Task: estimate the ML-r2SCAN result for Ba2 O3 Rb2 (P2_1/c).
Answer: CBM effective mass 0.47 m₀

Q: What does ML-r2SCAN give for Nb1 O6 Sr1 V1 (P3)?
A: The CBM effective mass is 15.0 m₀.

Task: estimate the ML-r2SCAN result for Nd3HoAs4O16 (Cmcm).
Answer: CBM effective mass 0.53 m₀

Q: What does ML-r2SCAN+rVV10 give for Br1 Ge1 Mo2 N6 Y1 (R-3m)?
A: The CBM effective mass is 0.54 m₀.

Q: What does ML-r2SCAN give for F4 Li1 Rb3 (R-3c)?
A: The CBM effective mass is 0.55 m₀.

Q: What does ML-r2SCAN give for Co1 N6 Sr7 (Pbcn)?
A: The CBM effective mass is 5.2 m₀.

Task: estimate the ML-r2SCAN+rVV10 result for InAl4As5 (C2).
Answer: CBM effective mass 0.34 m₀

Task: estimate the ML-r2SCAN result for F6 Sr1 Tc1 (C2/m).
Answer: CBM effective mass 11.2 m₀

Q: What does ML-r2SCAN give for Cs3 Cu1 F13 K3 Sr2 (P4/nmm)?
A: The CBM effective mass is 10.1 m₀.

Task: estimate the ML-HSE06 with spin-orbit coupling where it matters, over all directions result for Al1 Ge1 Tc1 (P4/nmm).
Answer: CBM effective mass 0.60 m₀

Q: What does ML-r2SCAN+rVV10 give for Ba5 Eu1 H4 P2 S11 (P-1)?
A: The CBM effective mass is 1.05 m₀.

Task: estimate the ML-r2SCAN+U result for Mn1 Ni1 O9 Si3 (P-6c2).
Answer: CBM effective mass 13.1 m₀

Q: What does ML-r2SCAN+rVV10 give for B2 C20 O12 Rb18 S2 (P-1)?
A: The CBM effective mass is 1.84 m₀.

Q: What does ML-r2SCAN give for O6 S1 Sb2 (C2/c)?
A: The CBM effective mass is 0.94 m₀.

Q: What does ML-r2SCAN give for Cd2 Gd1 O6 Sb1 (Fm-3m)?
A: The CBM effective mass is 0.272 m₀.

Task: estimate the ML-r2SCAN+rVV10 result for C10H14Cl2N10O (P2/c).
Answer: CBM effective mass 6.7 m₀

Q: What does ML-r2SCAN give for Cu1 Hg1 O4 Rb2 (Amm2)?
A: The CBM effective mass is 3.7 m₀.

Task: estimate the ML-r2SCAN+rVV10 result for As2 Na2 Sr1 Zn1 (Pmc2_1).
Answer: CBM effective mass 0.108 m₀

Task: estimate the ML-r2SCAN+rVV10 result for Li2Ba5W3O15 (P63mc).
Answer: CBM effective mass 2.32 m₀

Q: What does ML-r2SCAN give for Be1 Ga2 O11 Si1 Ta2 (Ibam)?
A: The CBM effective mass is 1.47 m₀.

Q: What does ML-r2SCAN+U give for O8 Sc3 Ti1 Tl3 (R-3m)?
A: The CBM effective mass is 0.79 m₀.

Q: What does ML-r2SCAN give for Cr4 Ni1 O8 Zn1 (Aem2)?
A: The CBM effective mass is 3.4 m₀.

Q: What does ML-HSE06 + SOC give for Be2 Cu1 Ga1 Se4 (I-4)?
A: The CBM effective mass is 0.35 m₀.

Task: estimate the ML-r2SCAN, without spin-orbit coupling, over all directions result for C1 Ca3 O5 (Pnma).
Answer: CBM effective mass 0.85 m₀

Q: What does ML-r2SCAN+rVV10 give for Cu2 Ge5 H8 N4 (Pna2_1)?
A: The CBM effective mass is 0.73 m₀.

Task: estimate the ML-r2SCAN result for Ba1 Nb6 O20 Sn2 (P-1).
Answer: CBM effective mass 1.87 m₀

Task: estimate the ML-r2SCAN result for C10H10O6 (P-1).
Answer: CBM effective mass 4.4 m₀

Q: What does ML-HSE06 with spin-orbit coupling where it matters give for B1 Cu1 O2 (P2_1/m)?
A: The CBM effective mass is 0.82 m₀.

Q: What does ML-r2SCAN+rVV10 give for CrCo4H22C20S3N2 (P-1)?
A: The CBM effective mass is 9.6 m₀.

Task: estimate the ML-r2SCAN+rVV10 result for C18H15ClO4 (P2_1).
Answer: CBM effective mass 9.4 m₀

Q: What does ML-r2SCAN give for As1 Bi7 O12 (P2_1/m)?
A: The CBM effective mass is 0.95 m₀.

Q: What does ML-r2SCAN+rVV10 give for MgSnSb2 (I-42d)?
A: The CBM effective mass is 0.089 m₀.